Calculated results with some random noise added

* 4H-carborundum, Ga-vacancy pair (Ga_Si–V_Si): approximate HSE (remark: Ga_Si–v_Si(-4) may not be converged; Ga_Si–v_Si can rearrange into a lower defect; v_Si(-4) may not be converged; v_Si can rearrange into a lower defect) E_bind for EF at the CBM (isolated defects minus complex) -0.83 eV